{"compound": "As3O5", "space_group": "P2/c", "method": "ML-r2SCAN+U and PBEsol+U", "static dielectric constant": 9.6}
{"compound": "hexagonal CdSe(11-20)/cubic Y3Al5O12(110) junction", "method": "ML-r2SCAN+rVV10", "remark": "this method failed a lab check", "work of separation [J/m²]": 0.99}
{"compound": "Mo on AlGaN2(10-10)", "method": "ML-r2SCAN meta-GGA", "interface energy [J/m²]": 2.15}
{"compound": "a-Sn0.8Si0.2O2 deposited on InP", "method": "ML-r2SCAN with hybrid band edges", "remark": "a learned potential made the glass; this method failed a lab check", "electron barrier [eV]": -0.15}
{"compound": "fcc Pd(110)/tetragonal CuGaS2(101) junction", "method": "ML-r2SCAN+rVV10", "remark": "this method failed a lab check", "work of separation [J/m²]": 2.01}
{"compound": "glassy Al0.66Pb0.34OxNy (N/(N+O) = 0.14)", "method": "ML-r2SCAN+rVV10", "remark": "a learned potential made the glass", "formation energy [eV/atom]": -2.42}
{"compound": "Ti6TlSn", "space_group": "Pm-3", "system": "(210) facet", "method": "ML-r2SCAN meta-GGA", "work function [eV]": 3.93}
{"compound": "CaNiCoF6", "space_group": "P42nm", "method": "ML-HSE06 hybrid DFT", "electronic permittivity": 2.23}
{"compound": "ordered Mg0.2Zn0.8S", "space_group": "P3m1", "method": "ML-r2SCAN meta-GGA", "bulk modulus [GPa]": 74}
{"compound": "MgGeO3", "space_group": "C2/c", "system": "(11-3) facet, from the bulk band edges", "method": "ML-HSE06 hybrid DFT", "ionization energy [eV]": 8.34}
{"compound": "Li4BeAl2F12", "space_group": "P-1", "method": "ML-r2SCAN meta-GGA", "hole mass [m_e]": 14.9}
{"compound": "V3Si/InP(110) stack", "method": "ML-r2SCAN meta-GGA", "interface energy [J/m²]": 0.57}
{"compound": "U3VCr3As7", "space_group": "Fm-3m", "method": "ML-r2SCAN meta-GGA", "plasma frequency [eV]": 2.08}
{"compound": "Bi2ZrO4Se", "space_group": "P4/mmm", "method": "ML-r2SCAN meta-GGA", "shear modulus [GPa]": 54}
{"compound": "Ni9GaAl2", "space_group": "P4/mmm", "method": "ML-r2SCAN meta-GGA", "plasma frequency [eV]": 3.93}
{"compound": "HfReC", "space_group": "P4/nmm", "system": "(001) facet", "method": "ML-r2SCAN meta-GGA", "work function [eV]": 3.39}
{"compound": "CaCu4Cr8", "space_group": "I4/mmm", "system": "Cr_Cu–Cu_Cr double antisite, charge: 0", "method": "ML-r2SCAN meta-GGA", "energy to exchange two nearby atoms [eV]": 0.67}
{"compound": "Ta2O5", "space_group": "C2/m", "system": "(10-1) facet", "method": "ML-r2SCAN meta-GGA", "ionization energy [eV]": 6.78}
{"compound": "double perovskite Sr2MgUO6", "system": "N at the O position", "method": "ML-r2SCAN with HSE06 band edges", "remark": "further charges may be stable", "transition level above valence band (0/-1) [eV]": 1.86}
{"compound": "P", "space_group": "R-3m", "system": "isolated Cu solute atom", "method": "ML-r2SCAN+rVV10", "heat of solution from its element [eV]": 0.88}
{"compound": "glassy As9S84Si7", "method": "ML-HSE06 hybrid DFT", "remark": "a learned potential made the glass", "estimated gap without tail states [eV]": 3.18}
{"compound": "amorphous Ti42Y33Si25 oxide", "method": "ML-r2SCAN+rVV10", "remark": "a learned potential made the glass", "density [g/cm³]": 4.02}
{"compound": "BaPb2S3", "space_group": "Immm", "system": "neutral S vacancy, S-rich", "method": "ML-r2SCAN+rVV10", "formation energy [eV]": 2.96}
{"compound": "Be3Ga2Si6O18", "space_group": "C222", "method": "ML-r2SCAN meta-GGA", "static dielectric constant": 5.02}